Machine-learning estimates, not calculations

3C-SiC (F-43m), B–Cl defect pair (B_Si–Cl_Si)
functional: estimated HSE06
pair binding energy (positive = bound) for (B_Si-Cl_Si)•• formed from B_Si′ + Cl_Si•••: 1.71 eV

zircon-type HfSiO₄, Mg–Hf defect pair (Mg_Si–Hfᵢ)
functional: ML-estimated HSE06
pair binding energy (positive = bound) for (Mg_Si-Hfᵢ)′ formed from Mg_Si′′ + Hfᵢ•: 1.62 eV

ZB GaAs, P–Si defect pair (P_As–Si_As)
functional: estimated HSE06
pair binding energy (positive = bound) for neutral pair from neutral constituents: 0.02 eV

alpha-SnO (P4/nmm), Mg on Sn's site next to Ti on Sn's site
functional: estimated HSE06
pair binding energy (positive = bound) for Fermi level at the conduction band minimum: -0.02 eV

diamond-cubic Ge, Zn–Co defect pair (Zn_Ge–Coᵢ)
functional: ML-predicted HSE06
pair binding energy (positive = bound) for Fermi level at the valence band maximum: 0.77 eV

zinc-blende SiGe (F-43m), As on Si's site next to interstitial Cu, an ordered alloy
functional: estimated HSE06
pair binding energy (positive = bound) for Fermi level at the valence band maximum: -0.27 eV

alpha-quartz SiO₂, C–Sr defect pair (C_Si–Sr_Si)
functional: ML-predicted HSE06
pair binding energy (positive = bound) for (C_Si-Sr_Si)′ formed from C_Si× + Sr_Si′: 1.73 eV

2H-MoS₂ (P6₃/mmc), Cl–Ga defect pair (Cl_S–Ga_Mo)
functional: surrogate HSE06
pair binding energy (positive = bound) for (Cl_S-Ga_Mo)′ formed from Cl_S• + Ga_Mo′′: 1.53 eV

InGaZnO4 (P2/m), Mg on In's site next to Na on Zn's site, an ordered alloy
functional: ML-predicted HSE06
pair binding energy (positive = bound) for (Mg_In-Na_Zn)′ formed from Mg_In× + Na_Zn′: 0.23 eV

bixbyite In₂O₃ (Ia-3), Te–In defect pair (Te_O–Inᵢ)
functional: ML-HSE06
pair binding energy (positive = bound) for (Te_O-Inᵢ)• formed from Te_O× + Inᵢ•: 0.48 eV

Si-I, Sb–Se defect pair (Sb_Si–Se_Si)
functional: ML-estimated HSE06
pair binding energy (positive = bound) for (Sb_Si-Se_Si)•• formed from Sb_Si• + Se_Si•: -0.23 eV

cubic Sc2O3 (Ia-3), Al on Sc's site next to Cd on Sc's site
functional: ML-HSE06
pair binding energy (positive = bound) for (Al_Sc-Cd_Sc)′ formed from Al_Sc× + Cd_Sc′: 0.16 eV

B3 AlAs, Ge–N defect pair (Ge_Al–N_As)
functional: ML-predicted HSE06
pair binding energy (positive = bound) for (Ge_Al-N_As)× formed from Ge_Al• + N_As× + e⁻: 0.22 eV

wurtzite ZnO (P6₃mc), Ca–vacancy defect pair (Ca_Zn–Vac_O)
functional: ML-HSE06
pair binding energy (positive = bound) for (Ca_Zn-Vac_O)•• formed from Ca_Zn× + Vac_O••: 0.09 eV

h-BN, In–C defect pair (In_B–Cᵢ)
functional: estimated HSE06
pair binding energy (positive = bound) for neutral pair from neutral constituents: 1.04 eV

HfO2 (Pca21), Ti on Hf's site next to W on Hf's site
functional: ML-estimated HSE06
pair binding energy (positive = bound) for (Ti_Hf-W_Hf)′′′′′ formed from Ti_Hf′′ + W_Hf′′′: -0.51 eV

2H-WSe₂, Fe–Sc defect pair (Fe_W–Sc_W)
functional: surrogate HSE06
pair binding energy (positive = bound) for neutral pair from neutral constituents: 0.31 eV

ordered Hf₀.₅Zr₀.₅O₂ (Pc), Al–Ba defect pair (Al_Hf–Ba_Hf), an ordered alloy
functional: ML-predicted HSE06
pair binding energy (positive = bound) for (Al_Hf-Ba_Hf)× formed from Al_Hf× + Ba_Hf×: 1.56 eV

Si₂N₂O (Cmc2₁), Sn–Si defect pair (Sn_Si–Siᵢ)
functional: surrogate HSE06
pair binding energy (positive = bound) for (Sn_Si-Siᵢ)′ formed from Sn_Si× + Siᵢ′: 2.25 eV

diamond (C), N–Ni defect pair (Nᵢ–Niᵢ)
functional: estimated HSE06
pair binding energy (positive = bound) for (Nᵢ-Niᵢ)′ formed from Nᵢ′ + Niᵢ×: 2.14 eV

monoclinic Ga₂O₃, Cd–Cd defect pair (Cd_Ga–Cd_Ga)
functional: ML-predicted HSE06
pair binding energy (positive = bound) for (Cd_Ga-Cd_Ga)′′ formed from Cd_Ga′ + Cd_Ga′: -0.42 eV

hexagonal GaN, O–Sb defect pair (O_N–Sb_Ga)
functional: ML-estimated HSE06
pair binding energy (positive = bound) for (O_N-Sb_Ga)• formed from O_N• + Sb_Ga•• + 2 e⁻: 0.54 eV

tetragonal SrTiO₃ (I4/mcm), Se–Si defect pair (Se_O–Si_Sr)
functional: ML-estimated HSE06
pair binding energy (positive = bound) for (Se_O-Si_Sr)× formed from Se_O× + Si_Sr×: 0.57 eV

fluorite CaF₂, Sc–N defect pair (Sc_Ca–Nᵢ)
functional: ML-estimated HSE06
pair binding energy (positive = bound) for (Sc_Ca-Nᵢ)′′ formed from Sc_Ca′ + Nᵢ′: 0.06 eV

beta-Si₃N₄, Ta–Y defect pair (Ta_Si–Y_Si)
functional: estimated HSE06
pair binding energy (positive = bound) for (Ta_Si-Y_Si)′ formed from Ta_Si× + Y_Si′: 0.29 eV

monoclinic ZrO₂ (P2₁/c), In–Mg defect pair (In_Zr–Mg_Zr)
functional: ML-estimated HSE06
pair binding energy (positive = bound) for (In_Zr-Mg_Zr)× formed from In_Zr′ + Mg_Zr•: 0.82 eV

argutite (GeO₂), K–Mo defect pair (K_Ge–Mo_Ge)
functional: ML-HSE06
pair binding energy (positive = bound) for Fermi level at the conduction band minimum: 0.66 eV

zinc-blende InP (F-43m), Y–Fe defect pair (Y_In–Feᵢ)
functional: estimated HSE06
pair binding energy (positive = bound) for Fermi level in the middle of the gap: 0.17 eV

rutile TiO₂, Mg–Nb defect pair (Mg_Ti–Nb_Ti)
functional: surrogate HSE06
pair binding energy (positive = bound) for neutral pair from neutral constituents: 2.77 eV

cubic Y2O3 (Ia-3), Mg on Y's site next to a vacancy of O
functional: estimated HSE06
pair binding energy (positive = bound) for Fermi level at the conduction band minimum: -0.15 eV

rock-salt MgO, Ti–Zr defect pair (Ti_Mg–Zr_Mg)
functional: ML-predicted HSE06
pair binding energy (positive = bound) for (Ti_Mg-Zr_Mg)× formed from Ti_Mg× + Zr_Mg×: 0.49 eV

α-Al₂O₃ (R-3c), Cu–K defect pair (Cuᵢ–Kᵢ)
functional: ML-predicted HSE06
pair binding energy (positive = bound) for (Cuᵢ-Kᵢ)•••• formed from Cuᵢ••• + Kᵢ•: -0.87 eV